Machine-learning estimates for real and hypothetical materials (not simulated directly).

Rb$_2$Hg$_3$Te$_4$ (Pbcn) was studied in ML-r2SCAN, where its shear elastic modulus equals 7.4 GPa. Within ML-r2SCAN with HSE06's shift, amorphous Pd46In33Si21 oxide (remark: a learned potential made the glass; this method failed a lab check) is found to have a predicted Tauc band gap of 3.21 eV.